Surrogate-model predictions for real and hypothetical materials (not calculations).

We ran ML-r²SCAN and HSE06 on Ba2GdNbO6 double perovskite in I4/m and found that its electronic polarisability is 19 Å³ per formula unit. When CaYAgTeSe2 in Cmcm is calculated with ML-r²SCAN+rVV10, the electron DOS effective mass is 1.3 m_e. We ran ML-r²SCAN on Sr2Zr3Ge6Ru2O24 in Amm2 and found that its elastic constant C11 is 195 GPa. When U2Ir2Ca in P4/mbm is calculated with ML-r²SCAN, the N(EF) including spin-orbit coupling is 1.1 per eV per atom. We ran ML-r²SCAN on ZnNi6 in R-3m and found that its bulk resistivity × electron mean free path is 7 ×10⁻¹⁶ Ω m². We ran ML-HSE06 on ZnGa7 in R-3m and found that its net spin moment is 0.00 μ_B/atom. We ran ML-HSE06 on Sr3InP3 in Pnma and found that its estimated minimum direct energy gap is 1.4 eV. When BiAs in Pnma is calculated with ML-r²SCAN, the resistivity scaling figure of merit ρλ for the best axis is 215 ×10⁻¹⁶ Ω m². When GeS2 in P6_3/mmc is calculated with ML-HSE06, the refractive index (RI) is 2.6. We ran ML-r²SCAN on SrTmIn3Ag2Sn in Pmmn and found that its E_coh with spin-orbit coupling is 3.1 eV per atom. We ran ML-r²SCAN+rVV10 on Rb3YNp3S8 in R-3m and found that its hole effective mass mh* in the (001) plane is 1.8 m_e. We ran ML-r²SCAN+rVV10 on hexagonal Zn(0001) deposited on tetragonal CuAl2(110) and found that its work function of Zn minus that of CuAl2 is -0.2 eV. When Sn2SiSe6 in Ibam is calculated with ML-r²SCAN+rVV10 and r²SCAN, the m*_pol (electron) is 0.5 m_e. When Sc4Bi3As in I4/m is calculated with ML-r²SCAN+rVV10, the vibrational free energy at 1000 K is -439 meV atom⁻¹. When Y2MgBi2Te7 in P-3m1 is calculated with ML-r²SCAN+rVV10 shifted to the HSE06 gap, the ideal solar cell efficiency for a 0.5 μm thick absorber with direct absorption only is 24 %. We ran ML-r²SCAN on TaNb14Hf in P4/mmm and found that its heat of formation with spin-orbit effects included is 0.0 eV per atom. When AsH17C9N4O6 in Cm is calculated with ML-r²SCAN+rVV10, the energy difference between the first and second conduction bands is 0.1 eV. We ran ML-r²SCAN+SOC on Na2CePN in I4/mcm and found that its valence-band spin-splitting coefficient α is 0.000 eV Å. We ran ML-r²SCAN on Ca2Pd3IrGe4 in P-4m2 and found that its bulk resistivity × electron mean free path is 16 ×10⁻¹⁶ Ω m². We ran ML-r²SCAN on Ag2NiZn in P2/m and found that its bandgap calculated with spin–orbit coupling (SOC) is 0.0 eV. When Mg2Fe3Rh in C2/m is calculated with ML-r²SCAN, the transport spin polarisation is 61 %. We ran ML-r²SCAN on YZn3AgPt3 in R3m and found that its reflectance at the dip is 44 %. When Sr2PdAl3Ga4 in P-4m2 is calculated with ML-r²SCAN, the real dielectric function ε1(633 nm) is 0. We ran ML-r²SCAN on CaNi4Sb3 in Pnma and found that its net spin moment is 0.00 μ_B/atom.